Estimates, from a fitted model

ML-estimated elastic constant C12 [GPa]:
CsCaI3: 7.7
YbCd3: 34
Li0.97Mg0.03: 11
BaTcO3: 100
Pd0.98Au0.02: 170
MoC: 220
Cu0.9977Nb0.0023: 120
Dy1.85Eu0.15Ti2O7: 130
Tm4In3As3S18: 25
PbMg0.26Nb0.74O3: 73
Nb0.15Mo0.85: 160
La1.86Ba0.14NiO4: 90
K2H6Pt: 11
As0.4Al0.4Co6.32W0.88: 170
TiB1.94Al0.03: 60
AgMg4V3O12: 80
Sr3GdN3: 40
Mn5Sb3: 32
F: 3.6
Ta0.9Re0.1: 160
CsHf2InSe6: 17
Ta3Si: 140
Co4F11: 6.6
La(SH)3 (space group P63/m): 24